compound, symmetry, case, functional, remark, result
Rh2SeO6, Pnnm, -, ML-r2SCAN, -, mean κ_lat at room temperature with no phonon–isotope scattering (r2SCAN phonon BTE) 26.5 W/m·K
YSc2B2(310) surface, P4/mbm, -, ML-r2SCAN, -, surface energy γ 1.46 J m⁻²
tantalum in aluminum at 500 K, -, -, ML-r2SCAN, -, free energy of grain boundary segregation -0.32 eV
Cu2NiLa2(010) surface, Cmcm, -, ML-RPBE, -, RPBE-calculated nitrogen adsorption energy ΔE_N* -0.93 eV
NiCr17VO30, P4/m, -, ML-HSE06, -, predicted bandgap energy 2.36 eV
a-La0.9Al0.1O1.09N0.27 on Ge, -, -, ML-r2SCAN with hybrid band edges, a learned potential made the glass; this method failed a lab check, conduction band offset (La0.9Al0.1O1.09N0.27 relative to Ge) 1.90 eV
NiScSi(100) surface, Pnma, -, ML-r2SCAN, -, WF 2.61 eV
SnLi3Ge2(001) surface, Cmcm, -, ML-r2SCAN, -, surface energy γ 0.53 J m⁻²
amorphous C62H22Si16 at 2.700 g/cm³, -, -, ML-r2SCAN+rVV10, a learned potential made the glass, tensile modulus 293 GPa
Cr (110)/Mo2N (001) interface, -, -, ML-r2SCAN+rVV10, this method failed a lab check, work of separation 3.82 J m⁻²
erbium oxyfluoride(101) surface, P4/nmm, -, ML-r2SCAN, -, surface energy γ 0.93 J m⁻²
amorphous SiO2/HfO2 gate stack with 10.9×10¹⁴ cations/cm² in its WO_x dipole layer, -, -, ML-r2SCAN, a learned potential made the glass; this method failed a lab check; the HfO2 is largely crystalline, threshold voltage shift -0.222 V
Fe2TeBr4, R-3m, at 300 K, ML-r2SCAN, -, κL (isotopically pure) 1.77 W/m·K
Ni5Sc2Si4, Fmmm, -, ML-HSE06, -, predicted bandgap energy 0.00 eV
GdTaO4 (11-1) (P2/c) contacted by ZrPtGe (001) (Pnma), -, -, ML-r2SCAN+rVV10 with HSE06 band edges, this method failed a lab check; 4f levels left out, n-type Schottky barrier 1.39 eV
Ag2CdGeTe2Se2, C2, "Sb on Te's site, in the growth that favours it most", ML-r2SCAN+rVV10 with HSE06 band edges, further charges may be stable, formation energy (EF = Eg/2) 1.02 eV
monolayer α-In2Se3 (tetrahedral In down) on Os(10-10), -, -, ML-r2SCAN+rVV10, -, work of separation without relaxation 4.05 J m⁻²
Sc2SiSe5, Fddd, selenium-on-scandium antisite defect, ML-r2SCAN with HSE06 band edges, further charges may be stable, (0/−) thermodynamic transition level above the valence band edge 0.96 eV
B16H8Cl2N2O2S2, P-1, -, ML-r2SCAN+rVV10, -, shear modulus μ 7.5 GPa
C12H16OSe2, P-1, -, ML-r2SCAN+rVV10, -, shear modulus μ 5.2 GPa
tin ditelluride, Immm, -, ML-r2SCAN+rVV10, -, compression modulus 32.9 GPa
GeSi4Br2, P-3m1, -, ML-r2SCAN, -, predicted bandgap energy 0.89 eV
"Pm-3m KHgF3(110) on Fd-3m Si(100), fit 2", -, -, ML-r2SCAN+rVV10, this method failed a lab check, work of separation 2.64 J m⁻²
GaZn4MgSc2, I-4, -, ML-r2SCAN, -, E_f -0.33 eV atom⁻¹
digold trisulfide, C2/m, "sulfur monovacancy, in the growth that favours it most", ML-r2SCAN+rVV10 with HSE06 band edges, further charges may be stable, formation energy (EF = Eg/2) 1.11 eV
Fe2CaBaAs2O10, P-1, -, ML-r2SCAN+U, -, electron band mass 17.9 m_0
tricadmium silicate(001) surface, P4/nmm, from the bulk band edges, ML-HSE06, -, ionization potential 5.54 eV
Ir3CoCa3(100) surface, C2/c, -, ML-r2SCAN, -, WF 2.72 eV
PON9, P21/c, -, ML-r2SCAN, -, predicted bandgap energy 4.34 eV
Ag4La6BaGe3Te15S3(1-10) surface, P-1, -, ML-r2SCAN+rVV10, -, surface energy γ 0.52 J m⁻²
Nb2Ni(111) surface, Fmmm, -, ML-r2SCAN+rVV10, -, WF 4.06 eV
platinum monosulfide, R-3m, -, ML-r2SCAN+rVV10, -, plasma energy ħω_p 6.05 eV